crystal & functional & remark & result \\
\hline
amorphous Zr66As22Sn12 oxide & ML-r2SCAN+rVV10 & a learned potential made the glass & mass density (ρ) 5.3 g/cm³ \\
I4/mmm SnF₄(001) on Pm3̄m TlBr(110), lattice match 2 & ML-r2SCAN+rVV10 with HSE06 band edges & - & valence band discontinuity ΔEv (positive if higher in SnF₄) -5.6 eV \\